{"formula": "strontium indium germanide Sr4InGe", "sg": "P-3m1, no. 164", "xc": "ML-r²SCAN", "dip position in the reflection spectrum [nm]": 464}
{"formula": "Fe3CuNiAg6", "sg": "P21/m", "xc": "ML-r²SCAN", "dip position in the reflection spectrum [nm]": 483}
{"formula": "lanthanum scandium arsenide La5Sc3As8", "sg": "R-3m, no. 166", "xc": "ML-r2SCAN+rVV10", "dip position in the reflection spectrum [nm]": 531}
{"formula": "Ca2NiRuGe2", "sg": "P-4m2", "xc": "ML-r²SCAN", "dip position in the reflection spectrum [nm]": 445}